To the reader: each result here is what a machine-learned model estimates the named functional would give, not a calculation or measurement. Some random noise has been added.

In surrogate r²SCAN, the dopant segregation energy associated with an extra S atom between lattice sites in the interfacial region of potassium/silicon(111) (remark: an idealized interface) is -5.0 eV.
The value we adopt for the surrogate HSE E_b for neutral pair from neutral constituents (positive if bound) of the V_{Ge}–Ta_{Si} pair in zinc-blende Si₀.₅Ge₀.₅ (F4̄3m, ordered alloy structure) is 2.40 eV.
If you need the work of separation (relaxed separated slabs minus the joined interface, per unit area, with the impurity on its preferred side) for the gold(111)/C49-type titanium disilicide (001) boundary decorated with 1.3e15 S atoms per square centimetre (remark: not checked against measurements), surrogate r²SCAN gives about 0.3 J/m^2.
Method: surrogate r²SCAN; property: dopant segregation energy (best interface site relative to the semiconductor interior, negative if the interface is preferred); structure: B at a site normally held by Si at the interface that silicon(100) forms with HfSn (remark: an idealized interface); value: -0.77 eV.
The binding energy of the complex for neutral defects (> 0 is attractive) that surrogate HSE assigns to Ni on Ti's site next to interstitial Ag in tetragonal SrTiO3 (I4/mcm) is about 3.39 eV.
